Machine-learning estimates, not calculations

- wurtzite AlN, defect pair of a Cl-on-N substitution and a Cl-on-N substitution: estimated hybrid DFT (HSE06) pair binding energy (Cl(N)^{0} + Cl(N)^{0} → (Cl(N)-Cl(N))^{0}, > 0 is attractive) 0.49 eV
- sapphire (Al2O3), defect pair of a Si-on-O substitution and a La-on-Al substitution: ML-estimated hybrid DFT (HSE06) pair binding energy (neutral pair from neutral constituents, > 0 is attractive) 0.99 eV
- InGaZnO4 (indium gallium zinc oxide) [P2/m, monoclinic], defect pair of a Fe interstitial defect and an In vacancy, alloy with ordered site occupancy: estimated hybrid DFT (HSE06) pair binding energy (neutral pair from neutral constituents, > 0 is attractive) 6.45 eV
- 3C-SiC [F-43m, cubic], defect pair of a C vacancy and a La-on-C substitution: ML-hybrid DFT (HSE06) pair binding energy (La(C)^{-} + V(C)^{2+} → (La(C)-V(C))^{+}, > 0 is attractive) 3.15 eV
- C [Fd-3m], N on C's site next to interstitial F: estimated hybrid DFT (HSE06) pair binding energy (N(C)^{0} + F(i)^{-} → (N(C)-F(i))^{-}, > 0 is attractive) 1.06 eV
- ferroelectric orthorhombic HfO2, defect pair of a Lu-on-Hf substitution and a B-on-Hf substitution: ML-estimated hybrid DFT (HSE06) pair binding energy (B(Hf)^{-} + Lu(Hf)^{-} → (B(Hf)-Lu(Hf))^{2-}, > 0 is attractive) 0.14 eV
- diamond cubic Si [Fd-3m, cubic], defect pair of a vanadium interstitial defect and substitutional Mg: ML-predicted hybrid DFT (HSE06) pair binding energy (Mg(Si)^{-} + vanadium(i)^{+} → (Mg(Si)-vanadium(i))^{0}, > 0 is attractive) 2 eV
- CuAu-I ordered InGaAs2, defect pair of a Cu interstitial defect and a Cl-on-As substitution, alloy with ordered site occupancy: surrogate hybrid DFT (HSE06) pair binding energy (Fermi energy at mid-gap, > 0 is attractive) -0.29 eV